Estimates, from a fitted model

# ML-estimated band gap [eV]; ML-estimated Young's modulus [GPa]; ML-estimated melting point [K]; ML-estimated thermal conductivity [W/(m K)]
LiLaSe₂: 2.56 60 1604 1.71
N0.07Te0.93: 0.45 35.3 587 0.92
KGaTe₂ (space group I4̄2d): 1.69 28.2 1005 1.42
Mg₃Er₂(PSe₄)₄: 1.98 40.5 1050 1.35
Y₀.₀₆Lu₁.₉₄S₃: 3.13 88 1955 3.01
K2FeTcI8: 1.62 16.1 686 0.59
Rb3Nb2PSe11: 1.54 23.6 943 0.67
Mn₀.₇₅Zn₀.₂₅GeN₂ (space group Pna2₁): 2.63 195 1621 9.2
CuLi₂O₄Si: 3.35 132 1507 4.94
B₇As₄Sb₃: 1.53 242 1639 249
GeO₃Sc₀.₉Au₀.₁: 4.24 154 1749 6.2
K₃Ag₃As₁.₈Sb₀.₂: 1.33 28.7 899 0.82
CdGa₂S₀.₈Se₃.₂: 2.62 56 1278 1.74
CsZn₂B₃S₇: 3.61 38.0 973 1.81
Ca4TaNbO: 0.93 71 1277 1.78
Rb2DyCu3Se4: 1.69 52 1309 0.81
Li₃ZnGa₅O₁₀: 4.28 142 1638 5.4
Ag0.95Li0.05Ga5S8: 2.90 61 1323 1.91
K₃Tb₂P₃S₁₂: 3.01 30.6 1120 1.17
NaLiO: 4.94 100 1261 6.3
Na₂Ga₈InSe₂: 0.93 46.5 685 4.86
SrLi2GeSe4: 2.54 45.4 1217 1.54
Si₀.₁Sn₀.₉S₂: 2.36 44.9 961 2.28
GaAs₀.₈₄Bi₀.₁₆: 0.57 97 1143 6.0